Estimates from a network trained on simulations for known or invented materials.

ML-r2SCAN with HSE06's shift run on amorphous niobium-germanium-sulfur (52 at.% Nb, 18 at.% Ge and 30 at.% S) (remark: a learned potential made the glass; this method failed a lab check) finished: predicted Tauc gap = 2.53 eV